Estimated by a model fitted to DFT

formula & case & theory & result \\
\hline
monoclinic zirconium oxide & nickel–tantalum defect pair (Niᵢ–Ta_Zr) & ML-estimated HSE06 & E_bind (positive = bound) for neutral pair from neutral constituents 0.34 eV \\
cadmium(II) telluride & niobium–indium defect pair (Nb_Cd–In_Cd) & ML-predicted HSE06 & E_bind (positive = bound) for neutral pair from neutral constituents 0.07 eV \\
zinc-blende boron monoarsenide & manganese hopping between interstitial positions, neutral charge state & ML-predicted r2SCAN & migration barrier 1.73 eV \\
β-trisilicon tetranitride & zirconium–gallium defect pair (Zr_Si–Ga_Si) & ML-predicted HSE06 & E_bind (positive = bound) for (Ga_Si-Zr_Si)⁰ from Ga_Si⁰ + Zr_Si⁰ 0.08 eV \\